These calculated values have been blurred a little, so none is exact.

Property: binding energy (positive if they attract) (between neutral defects); system: a silicon–phosphorus defect pair (Si_Hf–P_Si) in zircon-type HfO4Si; approximate HSE06 value: 3.0 eV.
The binding energy (positive if they attract) (between neutral defects) obtained with approximate HSE06 for Al on Ga's site next to Mg on Ga's site in β-Ga2O3 (C2/m) is 0.5 eV.
At the approximate HSE06 level, the binding energy (positive if they attract) (between neutral defects) for Be on Al's site next to Ga on Al's site in wurtzite AlN (P63mc) is -0.1 eV.
The short answer is that the approximate HSE06 binding energy (positive if they attract) (between neutral defects) for a vacancy–hafnium defect pair (V_O–Hf_Y) in bixbyite O3Y2 is about 0.24 eV.
This section concerns a silicon–silicon defect pair (Si_Ga–Si_Ga) in GaN, whose binding energy (positive if they attract) (between neutral defects) in approximate HSE06 is -0.83 eV.
The short answer is that the approximate HSE06 binding energy (positive if they attract) (between neutral defects) for a nitrogen–beryllium defect pair (N_C–Be_Si) in 4H-CSi is 3.5 eV.
Method: approximate HSE06; property: binding energy (positive if they attract) (between neutral defects); structure: a gallium–gallium defect pair (Ga_Ge–Ga_Ge) in Ge (remark: Ga_Ge–Ga_Ge(0) may not be converged); value: about -0.27 eV.
Going by approximate HSE06, the binding energy (positive if they attract) (between neutral defects) for a gallium–zinc defect pair (Ga_i–Zn_Ga) in GaN (remark: Zn_Ga–Ga_i(0) has rearranged away from the named sites) should be 4.37 eV.
For a vacancy–scandium defect pair (V_Mg–Sc_Mg) in MgO, we find the approximate HSE06 binding energy (positive if they attract) (between neutral defects) to be about 6.24 eV.
For the binding energy (positive if they attract) (between neutral defects) for Ga on Si's site next to interstitial F in diamond cubic Si (Fd-3m), the approximate HSE06 value is 2.0 eV.
For the binding energy (positive if they attract) (between neutral defects) for Zr on Si's site next to Zr on Si's site in alpha-quartz SiO2 (P3221), the approximate HSE06 value is 0.37 eV.
Modelling a nitrogen–carbon defect pair (N_O–C_N) in sinoite (N2OSi2) with approximate HSE06, one finds that the binding energy (positive if they attract) (between neutral defects) is -0.12 eV.
With the approximate HSE06 functional, the binding energy (positive if they attract) (between neutral defects) for a barium–barium defect pair (Ba_Hf–Ba_Hf) in monoclinic HfO2 (No. 14) (remark: the host may rearrange around Ba_Hf(0)) works out to 1.5 eV.
Entry for a vacancy–nitrogen defect pair (V_O–N_O) in corundum (Al2O3): approximate HSE06 binding energy (positive if they attract) (between neutral defects) = about 1.88 eV.
The approximate HSE06 binding energy (positive if they attract) (between neutral defects) for a nitrogen–beryllium defect pair (N_B–Be_B) in h-BN is about 3.1 eV.
